Predictions of a model fitted to DFT for known or invented materials (not simulated directly)

[ML-HSE06, on the structure from r2SCAN] TaGaO4 (space group I4_1/amd, no. 141): high-frequency dielectric constant (HSE06) = 4.3